Estimates, from a fitted model

For each compound: ML-estimated Young's modulus [GPa]; ML-estimated volume per atom [Å³]
Ti2AlC0.57N0.43 | 287 13.44
Ti0.65Nb0.011Ta0.099V0.24C | 468 10.20
Cu2SeO | 42.8 15.02
Er2Tm2Lu2Si6O21 | 181 12.65
Fe3.6Ge0.4N0.95 | 190 10.79
Ir0.2Rh1.8CS | 143 13.27
titanium tantalum carbide Ti0.1Ta0.9C | 523 10.94
strontium zinc rhenium oxide Sr4ZnRe2O12 | 123 12.71